A machine-learned model estimated all of the following values to approximate the stated functional; they are not calculations or measurements. Some random noise has been added.

The entry for a F_Si-Ga_Si pair in Si records the ML-estimated DFT-HSE06 complex binding energy for neutral defects (isolated defects minus complex) as about 1.9 eV.
The pairing energy for neutral defects (positive means attraction) obtained with ML-estimated DFT-HSE06 for the Au–vacancy pair (V_Ge–Au_Ge) in diamond-cubic germanium (Fd-3m) is 0.97 eV.
Evaluating the complex binding energy (neutral pair from neutral constituents, energy released on pairing) for a Fe interstitial next to a Ru interstitial in diamond-cubic Ge (Fd-3m, no. 227) with ML-estimated DFT-HSE06 gives about 1.4 eV.
The table lists the ML-estimated DFT-HSE06 sequential binding energy (energy with which the preformed neutral cluster holds one further neutral interstitial) for the vacancy-centred As3V cluster in diamond-cubic Ge (Fd3̄m) with interstitial H attached as 2.32 eV.
